Predictions of a model fitted to DFT for materials that may not exist:

aluminum lanthanum silicon oxynitride glass (La/(Al+La+Si) = 0.26, Si/(Al+La+Si) = 0.22, N/(N+O) = 0.5) | ML-r2SCAN with HSE06's shift (remark: a learned potential made the glass; this method failed a lab check) | estimated Tauc gap energy ET: 4.19 eV
I4/mcm Co2B(101) on C2221 Y3TaO7(010) | ML-r2SCAN+rVV10 with HSE06 band edges (remark: this method failed a lab check) | n-type Schottky barrier height: 1.97 eV
CaRh2P2 (space group Im-3m) | ML-r2SCAN meta-GGA | bulk modulus K: 145 GPa
Si₀.₈₇Sr₀.₁₃O₁.₈₇ glass | an ML model of a learned potential | density: 2.50 g/cc
ZnRhEu₂N (space group P4/mmm, No. 123) | ML-r2SCAN+rVV10 | modulus of elasticity in shear: 41.2 GPa
K2MnP2O7 (space group Iba2) | ML-HSE06 hybrid DFT | estimated bandgap: 5.20 eV
ZrLi₂TeO₆ (space group R3, No. 146) | ML-r2SCAN meta-GGA | clamped-ion permittivity ε∞ computed with the r2SCAN functional: 3.99
SrI₂O₆ (space group P2₁, No. 4) | ML-HSE06 hybrid DFT | ε_inf: 3.21